Machine-learning estimates (not simulated directly):

Within ML-r²SCAN+rVV10 shifted to the HSE06 gap, C7H12Mo4O5 in P2_1 is found to have a zero-frequency electronic birefringence Δn(0) of 0.181.
Within ML-r²SCAN+rVV10 shifted to the HSE06 gap, Li2Cr5SnGeS12 in I-4 is found to have a zero-frequency electronic birefringence Δn(0) of 0.038.
MoNaO2S2 in P-1 was studied in ML-r²SCAN shifted to the HSE06 gap with spin–orbit coupling, where its zero-frequency electronic birefringence Δn(0) equals 0.44.
C4H10TeS2Br4 in P1 was studied in ML-r²SCAN+rVV10 shifted to the HSE06 gap, where its zero-frequency electronic birefringence Δn(0) equals 0.163.
Ba2PtCrO6 in P-3m1 was studied in ML-r²SCAN shifted to the HSE06 gap, where its zero-frequency electronic birefringence Δn(0) equals 0.38.
Within ML-r²SCAN shifted to the HSE06 gap, C8H14N4NiO8 in C2/c is found to have a zero-frequency electronic birefringence Δn(0) of 0.172.
C2H8ClNO in P2_1/c was studied in ML-r²SCAN+rVV10 shifted to the HSE06 gap, where its zero-frequency electronic birefringence Δn(0) equals 0.0269.
Al6Na2O11Zn in C2/c was studied in ML-r²SCAN shifted to the HSE06 gap, where its zero-frequency electronic birefringence Δn(0) equals 0.0111.
Within ML-r²SCAN shifted to the HSE06 gap, BrCuH4NO4 in P4/n is found to have a zero-frequency electronic birefringence Δn(0) of 0.109.
Within ML-r²SCAN+rVV10 shifted to the HSE06 gap, Rb2PdBrCl3 in Amm2 is found to have a zero-frequency electronic birefringence Δn(0) of 0.227.
Within ML-r²SCAN shifted to the HSE06 gap, Cd2F7K3 in I4/mmm is found to have a zero-frequency electronic birefringence Δn(0) of 0.0026.
BrCo7FK9O18V2 in Cm was studied in ML-r²SCAN+U+rVV10 shifted to the HSE06 gap, where its zero-frequency electronic birefringence Δn(0) equals 0.101.
Cl4CrNa2 in C2/m was studied in ML-r²SCAN+U+rVV10 shifted to the HSE06 gap, where its zero-frequency electronic birefringence Δn(0) equals 0.049.
Within ML-r²SCAN+rVV10 shifted to the HSE06 gap, As10Ba5Si2Sn3 in Cmmm is found to have a zero-frequency electronic birefringence Δn(0) of 0.147.
NiZn4O5 in P321 was studied in ML-r²SCAN shifted to the HSE06 gap, where its zero-frequency electronic birefringence Δn(0) equals 0.0062.
La2NdUO8 in C2/c was studied in ML-r²SCAN+U shifted to the HSE06 gap, where its zero-frequency electronic birefringence Δn(0) equals 0.069.